Rough figures, taken from calculations and perturbed at random

Compound & Space group & Case & Functional & Remark & Result \\
\hline
litharge-type SnO & - & N_O-V_O pair & approximate HSE06 & - & binding energy (positive if they attract) (N_O(-1) + v_O(+2) → N_O–v_O(+1)) 0.91 eV \\
CaF2 & Fm-3m & nearest-neighbour pair of a single Ca vacancy and an empty Ca lattice site & approximate HSE06 & the host may rearrange around v_Ca–v_Ca(0); the host may rearrange around v_Ca(+1); a lower state of v_Ca(+1) may be missing & binding energy (Fermi level at the host's own trapped hole's level) -0.14 eV \\